These calculated values have been blurred a little, so none is exact.

Our approximate hybrid DFT (HSE06) estimate of the metastable transition level above valence band (0/-1) for a nearest-neighbor C_Si–F_i pair in 4H-SiC (remark: the host may rearrange around C_Si–F_i(0); C_Si–F_i can rearrange into a lower defect) is about 1.2 eV.
Here the partition energy (inside Al0.5Ga0.5As less inside GaAs) for Cd_Al or Cd_Ga at the Al0.5Ga0.5As/GaAs(001) interface (impurity sheet density 1.56×10¹⁴ cm⁻²) is given by approximate hybrid DFT (HSE06) as about 0.1 eV.
Modelling a substitutional Al impurity (Ge or Si site) at the Si0.5Ge0.5-on-Si(110) interface (impurity sheet density 0.6×10¹⁴ cm⁻²) (remark: the alloy is an ordered stand-in) with approximate DFT (r2SCAN), one finds that the segregation energy (from the interior of Si) is -0.29 eV.
Approximate r²SCAN with HSE06 band edges puts the hole barrier for ScP on 6H-SiC(000-1) (remark: this method failed its lab check) at about 1.11 eV.
[approximate hybrid DFT (HSE06)] The binding energy (positive if they attract) (Zr_Y(0) + O_i(-2) → Zr_Y–O_i(-2)) for a nearest-neighbor Zr_Y–O_i pair in cubic Y2O3 (Ia-3, No. 206) is 0.23 eV.
The approximate DFT (r2SCAN) number for the top of the highest hop in which the guest moves of vacancy-assisted diffusion of substitutional Zr on Al sites in Al2O3 (R-3c, No. 167, corundum, charge state -2) is about 1.9 eV.
Estimated binding energy (positive if they attract) (between neutral defects) for a nearest-neighbor Al_In–Al_In pair in cubic In2O3 (approximate hybrid DFT (HSE06)): about -0.26 eV.
In the case of Fe_Al or Fe_Ga at the Al0.5Ga0.5As/GaAs(001) interface (impurity sheet density 1.56×10¹⁴ cm⁻²), the energy relative to the main interface site (in place of Ga, in the interior of Al0.5Ga0.5As) from approximate hybrid DFT (HSE06) is 0.0 eV.
Note on Ag (001) in contact with Ga2O3 (11−20) (corundum type) (remark: this method failed a lab check: a work of adhesion's change between two substrates): work of separation with approximate r²SCAN+rVV10 is 1.0 J/m².
Note that the approximate r²SCAN+rVV10 with HSE06 band edges conduction offset (film less substrate) for the SrN2O6 (111)/trigonal SiO2 (10-10) heterojunction is about -2.00 eV.
In the case of W hopping between interstitial positions in Si2N2O (Cmc21, No. 36, orthorhombic, charge state +2, unpaired electrons: 2) (remark: If the spin changes on the way, to 4 unpaired electrons, the barrier in r2SCAN could be as low as 0.76 eV; If the spin changes on the way, to 4 unpaired electrons, the barrier in HSE06 could be as low as 0.77 eV), the migration barrier (along [0 0 1]) from approximate hybrid DFT (HSE06) is about 0.96 eV.
In the approximate DFT (r2SCAN) description of C hopping between interstitial positions in HfSiO4 (I41/amd, No. 141, zircon-type, charge state +4), the upper bound on the migration barrier (in all three dimensions) is 2.35 eV.
For reference, the approximate DFT (r2SCAN) lowest energy found relative to the nearest pair (charge +1, 4.16 Å apart) for a nearest-neighbor Mg_Sc–V_O pair in cubic Sc2O3 (Ia-3, No. 206) is about 0.6 eV.
In the approximate DFT (r2SCAN) description of vacancy-assisted diffusion of substitutional Re on Mo sites in Mo (Im-3m, No. 229, bcc), the vacancy formation energy is 2.87 eV.
For interstitial F at the Al0.5Ga0.5As/GaAs(001) interface (impurity sheet density 0.78×10¹⁴ cm⁻²), we find the approximate DFT (r2SCAN) segregation energy (from the interior of GaAs) to be -0.79 eV.
If approximate PBE0 is used for a nearest-neighbor N_O–V_La pair in hexagonal La2O3, the resulting binding energy (positive if they attract) (N_O(0) + v_La(-3) → N_O–v_La(-3)) is about -0.2 eV.
Approximate DFT (r2SCAN) predicts the upper bound on the migration barrier (in all three dimensions) for Pd migration by the interstitial mechanism in SiC (P63mc, 4H, charge 0) to be 1.38 eV.
In approximate r²SCAN+rVV10 with HSE06 band edges, the conduction offset (film less substrate) associated with the CdTe (100)/RuTe2 (100) heterojunction is 0.55 eV.
